Estimated by a model fitted to DFT

Task: estimate the surrogate HSE06 result for an extra Cu atom between lattice sites and Se on the O sublattice side by side in rock-salt MgO (remark: shallow levels aren't counted).
Answer: ε(+1/-1) measured down from the conduction band edge 0.82 eV

Task: estimate the estimated HSE06 result for a nearest-neighbor pair of a La atom occupying a Zr site and Ge substituting for Zr in Hf0.5Zr0.5O2 in hafnia's polar orthorhombic form, with Hf and Zr in alternate (001) planes (remark: shallow levels aren't counted).
Answer: CBM-referenced depth of ε(0/-1) 4.57 eV

Q: What does ML-estimated HSE06 give for interstitial F next to interstitial Ni in hexagonal La2O3 (remark: shallow levels aren't counted)?
A: The +1/0 level below the conduction band minimum is 2.92 eV.

Task: estimate the ML-HSE06 result for the Al_B-S_N complex in cubic BN (remark: shallow levels aren't counted).
Answer: ε(+1/-1) measured down from the conduction band edge 0 eV

Task: estimate the estimated HSE06 result for the F_O-Li_Si complex in α-quartz SiO2 (remark: shallow levels aren't counted).
Answer: +1/0 level below the conduction band minimum 6.49 eV

Task: estimate the ML-HSE06 result for Zn replacing an Y atom beside an As_Y substitution in cubic Y2O3 in Ia-3 (remark: shallow levels aren't counted).
Answer: transition level below conduction band (+2/+1) 4.86 eV

Task: estimate the ML-estimated HSE06 result for a vacancy of O next to a vacancy of O in fluorite CeO2 (remark: shallow levels aren't counted).
Answer: charge transition level (+3/+2) below the conduction band minimum 1.01 eV

Task: estimate the estimated HSE06 result for a nearest-neighbor pair of Li on the In site and F replacing an O atom in bixbyite In2O3 in Ia-3 (remark: shallow levels aren't counted).
Answer: transition level below conduction band (0/-1) 1.68 eV

Task: estimate the surrogate HSE06 result for a complex of aluminum substituting for titanium and a beryllium atom occupying a strontium site in tetragonal SrTiO3 in I4/mcm (remark: shallow levels aren't counted).
Answer: transition level below conduction band (+1/0) 2.84 eV

Q: What does ML-predicted HSE06 give for Mg on Al's site next to interstitial Cu in theta-Al2O3 (remark: shallow levels aren't counted)?
A: The E_C − ε(+1/0) is 3.82 eV.

Q: What does ML-predicted HSE06 give for Mg at a Sn site next to a V_O vacancy in rutile SnO2 in P42/mnm (remark: shallow levels aren't counted)?
A: The +2/+1 thermodynamic level below the CBM is 2.53 eV.

Task: estimate the estimated HSE06 result for the first-neighbour pair formed by N on the S sublattice and a single Fe atom replacing W in 2H-WS2 in P63/mmc (remark: shallow levels aren't counted).
Answer: E_C − ε(-1/-3) 0.02 eV

Q: What does estimated HSE06 give for a Ga_Si substitution paired with Hf substituting for Si in beta-Si3N4 in P63/m (remark: shallow levels aren't counted)?
A: The distance of the 0/-1 level below the conduction band is 5.14 eV.

Q: What does surrogate HSE06 give for the Sn-on-C substitution with N at an interstitial site as its nearest neighbour in 4H-SiC (remark: shallow levels aren't counted)?
A: The E_C − ε(0/-1) is 1.19 eV.